NiMnTeS (R3m), (11-23) surface
functional: ML-DFT-r2SCAN
Ead of C using r²SCAN: 3.79 eV

Rh3IrPt2 (Amm2), (001) surface
functional: ML-RPBE
RPBE ΔE_ads(*S): -1.82 eV